formula; symmetry; system; theory; remark; result
junction between KTaO3 and Ba0.5Sr0.5HfO3 on YLuO3(001); -; -; an ML model of a dielectric-dependent hybrid + spin-orbit coupling; this method failed a lab check; conduction-band offset (Ba0.5Sr0.5HfO3 minus KTaO3) 2.07 eV
MnCu7; Fm-3m; Cu–Mn antisite pair, charge: 0; ML-DFT-r2SCAN; -; E_f (close antisite pair) -0.23 eV
titanium (Ti); P63/mmc; Pt in dilute solid solution; ML-DFT-r2SCAN; -; enthalpy of dissolution of the solute from its elemental form -1.80 eV
Ce3Mn4Fe4O2; I4/mmm; -; ML-DFT-r2SCAN; -; estimated energy gap 0.00 eV
Nd3BiO6; I-42m; -; ML-DFT-r2SCAN; -; electron effective mass 1.38 m0
amorphous Sn73Mo27 oxynitride with 12% N; -; -; ML-r2SCAN+rVV10; a learned potential made the glass; energy of formation from the elements -1.79 eV atom⁻¹
FrRb2Ag3P2; R-3m; -; ML-r2SCAN+rVV10; -; effective mass of holes 0.88 m0
cesium diuranate (Cs2U2O7); C2/m; (20-1) surface, from the bulk band edges; ML-DFT-r2SCAN; -; E_vac − E_VBM 4.79 eV
Ba2CdAs2; Cmc21; -; ML-r2SCAN+rVV10; -; direction-averaged phonon thermal conductivity of the isotopically pure crystal at 300 K from the Boltzmann transport equation with r2SCAN 1.58 W/m-K
Mg6Na2P; P4/mmm; (112) surface; ML-DFT-r2SCAN; -; E_vac − EF 3.30 eV
MgLaIr4; F-43m; -; ML-DFT-r2SCAN; -; shear modulus μ 59 GPa
Sn (101)/single-layer Sb2Te3 junction; -; -; ML-r2SCAN+rVV10 with HSE06 band edges; this method failed a lab check; electron Schottky barrier -0.15 eV
CuBSe2 (110) [I-42d] with a Ba2ZnN2 (101) [I4/mmm] overlayer; -; -; ML-r2SCAN+rVV10 with HSE06 band edges; -; valence-band offset (Ba2ZnN2 minus CuBSe2) 1.19 eV
Sr6InSnN3; P-6m2; -; ML-r2SCAN+rVV10; -; shear modulus μ 27.4 GPa
CaPtO3 (110) [Cmcm] with an AlAsO4 (0001) [P3121] overlayer; -; -; ML-r2SCAN+rVV10 with HSE06 band edges; -; valence-band offset (AlAsO4 minus CaPtO3) -2.59 eV
Ca4RuS6; R-3c; neutral vacancy on the S sublattice, sulfur-rich environment; ML-DFT-r2SCAN; -; ΔEf 2.66 eV
Zn8As9P3N24O2; Fdd2; -; ML-DFT-r2SCAN; -; static k value 9.9
LaNi8; I4/mmm; -; ML-DFT-r2SCAN; -; shear modulus μ 57 GPa
NbN (100)/single-layer GeS junction; -; -; ML-r2SCAN+rVV10; -; unrelaxed separation energy per unit area 1.68 J/m²
K2Pd2Ge; R-3m; (02-21) surface; ML-r2SCAN+rVV10; -; E_vac − EF 2.68 eV
KSc6Sn3Te2S3; P42/mmc; -; ML-r2SCAN+rVV10; -; heat of formation -1.41 eV atom⁻¹
Ta (110) deposited on Nb2O5 (110); -; -; ML-r2SCAN+rVV10; this method failed a lab check; work of separation 2.66 J/m²
BaNbSbO6; P-31c; Mn substitutional on Sb; ML-r2SCAN with HSE06 band edges; further charges may be stable; trap level Et − Ev (+1/0) 1.10 eV
NdC2IN6; C2/c; -; ML-DFT-r2SCAN; -; effective mass of holes 2.91 m0